Estimates, from a fitted model

ML-estimated energy gap [eV]:
HfHg3Te0.06Se1.94Cl6: 2.86
scandium thallium oxide Sc0.3Tl1.7O3 (No. 206): 2.27
Rb0.05Cs0.95SbSe2: 1.68
K2NaSmBr6: 4.79
Ag2Si0.6Ge0.4S3: 2.38
Na2CuSbSe3: 1.40
silver aluminum gallium telluride AgAl0.84Ga0.16Te2: 2.02
ZnCN: 4.21